Estimated by a model fitted to DFT

HfO₂ in Pca2₁, F_O–Na_Hf | ML-predicted HSE06 hybrid DFT (remark: shallow levels aren't counted) | ε(+2/+1) − Ev: 0.46 eV
alpha-Al₂O₃ in R-3c, Ca_Al–Hf_Al | ML-HSE06 hybrid DFT (remark: shallow levels aren't counted) | ε(-1/-2) − Ev: 7.75 eV
ordered Hf₀.₅Zr₀.₅O₂ in Pc, Al_Hf–Fe_Zr, alloy in an ordered configuration | ML-estimated HSE06 hybrid DFT (remark: shallow levels aren't counted) | ε(+1/0) − Ev: 0.87 eV
diamond cubic Si in Fd-3m, Cl_Si–Liᵢ | estimated HSE06 hybrid DFT (remark: shallow levels aren't counted) | ε(+1/0) − Ev: 0.83 eV